Rough figures, taken from calculations and perturbed at random

At the approximate HSE06 level, the first-neighbour pair formed by Mg substituting for Hf and interstitial Li in monoclinic HfO2 (P21/c) (remark: the host may rearrange around Mg_Hf–Li_i(+1)) shows a position of the +1/-1 level above the VBM of 1.24 eV.